## CuZr3O5N5 (space group P21/c)
ML-r2SCAN results
m_e*: 3.3 mₑ

## cubic K2Se (space group Fm-3m), fluorine replacing selenium (F(Se))
ML-r2SCAN+rVV10 with HSE06 band edges results
remark: further charges may be stable
(0/1-) charge transition level above the VBM: 3.22 eV

## HfGa3/F-terminated diamond(100) metal-semiconductor junction
ML-r2SCAN results
energy per unit interface area: -2.68 J m⁻²

## monolayer antimonene on TaN(110)
ML-r2SCAN+rVV10 results
W_ad (unrelaxed): 2.48 J m⁻²

## tetragonal Sc3Pd4Ir (space group P4/mmm)
ML-r2SCAN results
predicted electronic band gap: 0.00 eV

## SrPd4Sn12 (space group Im-3)
ML-r2SCAN results
heat of formation: -0.32 eV/atom

## monoclinic Nb3CTe3 (space group P2_1/m)
ML-r2SCAN results
bulk modulus B_0: 60 GPa

## orthorhombic CaIrO3 (space group Cmcm), migration of the calcium interstitial, path: the easiest
ML-r2SCAN on a learned potential's paths results
E_mig: 1.10 eV

## CsGaSnS4 (space group P2/c)
ML-HSE06 results
predicted electronic band gap: 2.82 eV

## tetragonal Cr3AsP2 (space group I4/m)
ML-r2SCAN results
modulus of rigidity: 58 GPa

## crystalline Si3HfN4 gate on a-Al2O3, with 4.5 interfacial O atoms per nm²
ML-r2SCAN results
remark: a learned potential made the glass; this method failed a lab check
effective work function: 4.24 eV

## monoclinic Ac2PdSiO6 (space group P2_1/c)
ML-r2SCAN results
m_e*: 2.74 mₑ

## BL La2GeI2
ML-r2SCAN+rVV10 results
remark: this method failed a lab check
separation energy per unit area: 0.197 J m⁻²

## HfCaCu2Al (space group Imm2), (110) surface
ML-r2SCAN results
surface formation energy: 1.28 J m⁻²

## Cs2WO4 (space group P-1), (1-11) surface
ML-r2SCAN+rVV10 results
valence band maximum below the vacuum level: 5.75 eV

## In0.125Al0.1875Ga0.6875As/InP interface, strained to GaAs (001)
ML-HSE06 + spin-orbit coupling results
remark: this method failed a lab check
valence-band edge of the first layer above that of the second layer: 0.25 eV